Values estimated by a neural network

The (001) surface of Fe2AlSb (space group P4/mmm) was studied in ML-r2SCAN, where its WF equals 4.6 eV.
the (201) Al2 O1 Zr3 surface (space group P4/mbm, tetragonal) was studied in ML-r2SCAN, where its WF equals 3.8 eV.
Within ML-r2SCAN, the (001) surface of Au6AlSn (space group P1) is found to have a WF of 4.7 eV.
Within ML-r2SCAN, the (101) N4 Ni7 Sr3 surface (space group Immm, orthorhombic) is found to have a WF of 2.9 eV.